Surrogate-model predictions

- alpha-Al2O3 (R-3c), W on Al's site next to interstitial H: ML-HSE06 association energy (W_Al^{+} + H_i^{-} → (W_Al–H_i)^{0}, positive = bound) 2.24 eV
- MgO (Fm-3m), Lu on Mg's site next to Re on Mg's site: ML-predicted HSE06 (remark: shallow levels aren't counted) transition level ε(0/-) measured from the VBM 6.34 eV
- HfZrO4 (Pc), Mn_i migration, ordered ferroelectric, +3 charge state: surrogate r2SCAN migration barrier 2.13 eV
- 4H-SiC, Se_Si-Ag_Si complex: ML-HSE06 association energy (Ag_Si^{2-} + Se_Si^{0} → (Ag_Si–Se_Si)^{2-}, positive = bound) 1.47 eV
- cuprite (Cu2O), Zr_Cu-Ag_Cu complex: ML-estimated HSE06 (remark: shallow levels aren't counted) transition level ε(+/0) measured down from the CBM 0.35 eV
- Nb (Im-3m), vacancy-mediated Zn diffusion on the Nb sublattice, bcc: surrogate r2SCAN migration barrier 0.97 eV
- ZnTe (F-43m), Hf_i migration, zinc-blende, +1 charge state: ML-predicted HSE06 migration barrier 1.7 eV
- monoclinic HfO2 (P21/c), Te_O-Sn_Hf complex: ML-estimated HSE06 association energy (Sn_Hf^{0} + Te_O^{4+} → (Sn_Hf–Te_O)^{4+}, positive = bound) 0.63 eV
- alpha-quartz SiO2, Cr_i-P_Si complex: estimated HSE06 (remark: shallow levels aren't counted) transition level ε(2+/+) measured down from the CBM 4.86 eV
- Si-I, Mn_i-Sb_Si complex: ML-HSE06 association energy (neutral defects, positive = bound) 0.2 eV
- CdTe (F-43m), vacancy-mediated C diffusion on the Te sublattice, zinc-blende, -2 charge state: estimated r2SCAN migration barrier 1.84 eV
- zinc-blende GaAs, O_i-Si_As complex: ML-HSE06 association energy (Fermi energy at the valence band edge, positive = bound) 0.37 eV
- 2H-AlN, In_Al-As_N complex: ML-predicted HSE06 association energy (As_N^{0} + In_Al^{0} → (As_N–In_Al)^{0}, positive = bound) -0.07 eV
- tetragonal SrTiO3, Sc_Ti-Ca_Ti complex: ML-estimated HSE06 (remark: shallow levels aren't counted) transition level ε(-/3-) measured down from the CBM 2.45 eV
- cubic Sc2O3, Cu_i-N_O complex: ML-HSE06 association energy (N_O^{-} + Cu_i^{+} → (N_O–Cu_i)^{0}, positive = bound) 0.89 eV
- wurtzite ZnO (P63mc), F_i-In_Zn complex: estimated HSE06 (remark: shallow levels aren't counted) transition level ε(+/0) measured down from the CBM 2.51 eV
- zinc-blende SiGe, F_Ge-Au_Ge complex, ordered arrangement of the alloy atoms: surrogate HSE06 association energy (Fermi energy at the valence band edge, positive = bound) 1.05 eV
- hafnon (HfSiO4), Na_i-Y_Hf complex: ML-HSE06 (remark: shallow levels aren't counted) transition level ε(0/2-) measured from the VBM 6.58 eV
- β-Si3N4, K_i-Va_Si complex: surrogate HSE06 (remark: shallow levels aren't counted) transition level ε(0/-) measured down from the CBM 4.75 eV
- GaN (P63mc), Mn migration by the interstitial mechanism, wurtzite, charge +1: estimated HSE06 migration barrier 1.18 eV
- monoclinic Ga2O3, K_i-Na_Ga complex: ML-estimated HSE06 association energy (neutral defects, positive = bound) 3.96 eV
- tungstenite (WS2) (P63/mmc), K_i-Cr_i complex: ML-HSE06 association energy (Cr_i^{+} + K_i^{+} → (Cr_i–K_i)^{2+}, positive = bound) -0.31 eV
- monoclinic ZrO2 (P21/c), vacancy of O next to interstitial C: estimated HSE06 (remark: shallow levels aren't counted) transition level ε(4+/2+) measured from the VBM 2.35 eV
- molybdenite (MoS2) (P63/mmc), Cl_i-F_S complex: estimated HSE06 (remark: shallow levels aren't counted) transition level ε(+/0) measured from the VBM 0.3 eV